Estimates, from a fitted model

For each compound: ML-estimated lattice thermal conductivity [W/(m K)]; ML-estimated volume per atom V₀ [Å³]
AlCsSe2: 0.93 33.7
CoReP2: 13.9 12.69
SnNiTa: 4.68 17.30
PtIr2Ti: 9.2 14.37
Cu0.64Ag0.36InTe2: 2.05 30.7
CdCsAs: 1.23 32.0
ZnCa2As2: 1.92 23.9
Eu2MgSb2: 0.88 31.2
Bi2PSn: 1.72 28.5
P3Ru (Im-3): 25.2 15.20
GaCa3Sb3: 1.29 29.4
Ni2ScSrP3: 5.2 17.07
Yb0.94Ni3.25Te0.75Sb12.07: 1.41 23.9
In1.84Ga0.16Se3: 1.33 28.0
TeMoRu: 4.40 18.66
InAuLu: 3.57 21.5
SbCoO: 8.6 14.13
Pb0.61Sn0.39S: 0.74 25.4
orthorhombic HfSe0.6Te2.4 (Cmcm): 2.25 27.3
Nd3Ni4Ge6: 3.28 17.46
DyLiSe4Ge: 1.23 24.6
Cu0.01Bi2Te2.9Se0.1: 0.81 33.5
PdOsSb6: 1.66 24.3